A fitted model's guesses

compound & theory & remark & electron Schottky barrier [eV] \\
\hline
Fm-3m Au(111) on P42/mnm SnO2(100), fit 2 & ML-r2SCAN+rVV10 with HSE06 band edges & this method failed a lab check & -0.2 \\
Nb5Ge3(211)/PbTi3O7(001) interface & ML-r2SCAN+rVV10 with HSE06 band edges & this method failed a lab check & 0.6 \\
pentaniobium trisilicide (110)/hexagonal cadmium selenide (10-10) interface & ML-r2SCAN+rVV10 with HSE06 band edges & this method failed a lab check & -0.1 \\
indium(101)/molybdenum trioxide (100) interface & ML-r2SCAN+rVV10 with HSE06 band edges & this method failed a lab check & 0.3 \\
Zr2InN(0001)/4H silicon carbide (11-20) interface & ML-r2SCAN+rVV10 with HSE06 band edges & this method failed a lab check & 1.3 \\
protactinium(101)/K2Pt(111) interface & ML-r2SCAN+rVV10 with HSE06 band edges & this method failed a lab check & 0.0 \\
LaMg3(110)/indium nitride (10-10) interface & ML-r2SCAN+rVV10 with HSE06 band edges & this method failed a lab check & -0.8 \\
niobium digermanide (0001)/magnesium oxide (100) interface, fit 2 & ML-r2SCAN+rVV10 with HSE06 band edges & this method failed a lab check & 3.2 \\
iridium monosilicide (101)/arsenic telluride (001) interface & ML-r2SCAN+rVV10 with HSE06 band edges & this method failed a lab check & 0.2 \\
Ta2Ni(101)/lanthanum disilicate (001) interface & ML-r2SCAN+rVV10 with HSE06 band edges & this method failed a lab check & 2.6 \\
Pm-3n Nb3Sn(100) on R-3c Al2O3(11-23) & ML-r2SCAN+rVV10 with HSE06 band edges & this method failed a lab check & 3.8 \\
palladium(110)/SrMg2As2(0001) interface, fit 2 & ML-r2SCAN+rVV10 with HSE06 band edges & this method failed a lab check & 1.0 \\
titanium nitride (100)/bismuth phosphate (10-10) interface & ML-r2SCAN+rVV10 with HSE06 band edges & this method failed a lab check & 1.5 \\
Fd-3m YPt2(110) on I41/amd LuVO4(100) & ML-r2SCAN+rVV10 with HSE06 band edges & this method failed a lab check & 0.4 \\
Zr5Si3(10-10)/rhombohedral tungsten disulfide (0001) interface & ML-r2SCAN+rVV10 with HSE06 band edges & this method failed a lab check & 0.6 \\
ruthenium dioxide (101)/tungsten diselenide (0001) interface & ML-r2SCAN+rVV10 with HSE06 band edges & this method failed a lab check & 1.1 \\
Im-3m Na(110) on Pnma MoO3(100) & ML-r2SCAN+rVV10 with HSE06 band edges & this method failed a lab check & 0.2 \\
tantalum disulfide (0001)/Bi2Se3O10(100) interface & ML-r2SCAN+rVV10 with HSE06 band edges & this method failed a lab check & 1.9 \\
SrPd2(100)/lead telluride (100) interface & ML-r2SCAN+rVV10 with HSE06 band edges & this method failed a lab check & -0.1 \\
lead(100)/magnesium tantalate (100) interface & ML-r2SCAN+rVV10 with HSE06 band edges & this method failed a lab check & 0.2 \\
hafnium disilicide (010)/neodymium oxychloride (001) interface & ML-r2SCAN+rVV10 with HSE06 band edges & this method failed a lab check; 4f levels left out & 1.4 \\
Ta2Te3(20-1)/nickel oxide (100) interface & ML-r2SCAN+rVV10 with HSE06 band edges & this method failed a lab check & 3.2 \\
P63/mmc NiAs(10-10) on Ia-3 Lu2O3(110) & ML-r2SCAN+rVV10 with HSE06 band edges & this method failed a lab check & 2.5 \\
HfSiS(001)/Bi2In4S9(001) interface & ML-r2SCAN+rVV10 with HSE06 band edges & this method failed a lab check & 0.8 \\
scandium monogermanide (111)/hexagonal aluminum antimonide (0001) interface & ML-r2SCAN+rVV10 with HSE06 band edges & this method failed a lab check & 0.3 \\
P6/mmm TaB2(10-11) on Pnma LaYO3(100) & ML-r2SCAN+rVV10 with HSE06 band edges & this method failed a lab check & 2.6 \\
Fm-3m YB12(111) on Fm-3m CaO(100) & ML-r2SCAN+rVV10 with HSE06 band edges & this method failed a lab check & 2.0 \\
tantalum disilicide (0001)/tellurium trioxide (0001) interface & ML-r2SCAN+rVV10 with HSE06 band edges & this method failed a lab check & -0.2 \\
strontium(0001)/rhombohedral gallium oxide (0001) interface & ML-r2SCAN+rVV10 with HSE06 band edges & this method failed a lab check & 0.1 \\
aluminum(111)/thallium fluoroberyllate (100) interface & ML-r2SCAN+rVV10 with HSE06 band edges & this method failed a lab check & 1.7 \\
Pm-3m BaMoO3(111) on I41/amd ThSiO4(110) & ML-r2SCAN+rVV10 with HSE06 band edges & this method failed a lab check & 2.1 \\
NdPt2(110)/Na4OI2(001) interface, fit 2 & ML-r2SCAN+rVV10 with HSE06 band edges & this method failed a lab check; 4f levels left out & 1.2 \\